Task: estimate the ML-r2SCAN+rVV10 result for Ra<sub>4</sub>MgO<sub>5</sub> (radium magnesium oxide) (I4/m, #87).
Answer: shear modulus 33 GPa

Q: What does ML-r2SCAN+rVV10 give for CrVSe<sub>4</sub> (chromium vanadium selenide) (P-6m2, #187)?
A: The formation enthalpy is -0.7 eV per atom.